Learned estimates of DFT results for possibly hypothetical materials (not calculations):

formula  method  remark  effective workfunction Φ_eff [eV]
Cd3Al on an Al2O3 substrate, with 4.5 O/nm² at the interface  ML-r2SCAN  a learned potential made the glass; this method failed a lab check  4.5
crystalline MoNb on an Al2O3 substrate  ML-r2SCAN  a learned potential made the glass; this method failed a lab check  4.1
PbMo on a SiO2 substrate  ML-r2SCAN  a learned potential made the glass; this method failed a lab check  4.0
Ir3Ag on a ZrO2 substrate  ML-r2SCAN  a learned potential made the glass; this method failed a lab check  4.4